Surrogate-model predictions

According to ML-estimated HSE06, the Cl_i-Ga_i pair in wurtzite GaN has a binding energy when E_F lies at the conduction band's bottom of 1.29 eV.
At the ML-HSE06 level, a complex of the Ag_C substitutional defect and one Al atom in place of a host Si atom at nearest-neighbour separation in 4H-SiC (P63mc) (remark: shallow levels aren't counted) shows a 0/-1 charge-state transition energy above the VBM of 1.52 eV.
At the ML-estimated HSE06 level, a vacancy on the zirconium site beside substitutional tellurium on the oxygen sublattice in Hf0.5Zr0.5O2 in hafnia's polar orthorhombic form, with Hf and Zr in alternate (001) planes shows a complex binding energy, Te_O(+4) + v_Zr(0) → Te_O–v_Zr(+4) of 7.25 eV.
According to estimated r2SCAN, Br_Ge with a neighbouring V_Ge [-1] in Ge (Fd-3m) (diamond-cubic) has a rate-limiting migration barrier of 1.31 eV.
At the ML-predicted HSE06 level, Mg at a Hf site paired with substitutional Nb on the Hf sublattice in HfO2 (Pca21) shows a binding energy (attraction positive) for Mg_Hf(+1) + Nb_Hf(+1) → Mg_Hf–Nb_Hf(+2) of 0.29 eV.
At the surrogate HSE06 level, the first-neighbour pair formed by one Y atom in place of a host Al atom and interstitial Co in θ-Al2O3 shows a complex binding energy for total charge -1 of 0.66 eV.
According to ML-estimated HSE06, the Al_Si-Be_i pair in β-Si3N4 has a charge-conserving binding energy for Al_Si(-1) + Be_i(0) → Al_Si–Be_i(-1) of 0.23 eV.
According to ML-estimated HSE06, the Ta_B substitutional defect as a nearest neighbour of the Cl-on-As substitution in zinc-blende BAs has an energy lowering upon pairing, Cl_As(0) + Ta_B(0) → Cl_As–Ta_B(0) of 1.32 eV.
According to ML-HSE06, a nearest-neighbor pair of a Sb atom occupying an In site and a C atom occupying an O site in bixbyite In2O3 (Ia-3) has a binding energy (positive if they attract) (Fermi level at the host's own trapped hole's level) of -3.75 eV.
At the ML-estimated HSE06 level, a single B atom replacing Zn and the O_i defect side by side in B4 ZnO shows a Fermi-level-dependent binding energy at mid-gap of 0.68 eV.
According to ML-predicted HSE06, P(As) diffusing via V(As) [-3] in GaAs (F-43m) (zinc-blende) has a hopping barrier for long-range diffusion of 2.73 eV.
At the estimated r2SCAN level, the interstitial Pt atom [0] in cubic BN shows a migration enthalpy of 1.48 eV.
At the estimated HSE06 level, the S_O-Ta_In complex in InGaZnO4 (P2/m) (an ordered alloy) (remark: shallow levels aren't counted) shows a CBM-referenced depth of ε(+6/+4) of 2.77 eV.
According to estimated r2SCAN, tin migration by the vacancy mechanism in Si (Fd-3m) (diamond-cubic, on Si's site, paired with a vacancy of Si, charge -2) has a diffusion barrier of 1.57 eV.
At the ML-HSE06 level, Fe at a site normally held by Ga adjacent to Fe occupying one Ga site in β-Ga2O3 shows a pair binding energy at total charge 0 of 0.1 eV.
According to ML-r2SCAN, interstitial vanadium diffusion in hexagonal La2O3 (P-3m1, no. 164) (q=+3) has a migration barrier of 1.55 eV.
At the estimated HSE06 level, one Ca atom in place of a host Sr atom and one P atom in place of a host Ti atom side by side in tetragonal SrTiO3 shows a complex binding energy with E_F at the conduction band's bottom of -0.1 eV.
At the ML-HSE06 level, substitutional Zn on the Sn site as a nearest neighbour of substitutional C on the O site in rutile SnO2 shows a fixed-charge binding energy for C_O(+4) + Zn_Sn(-2) → C_O–Zn_Sn(+2) of 4.84 eV.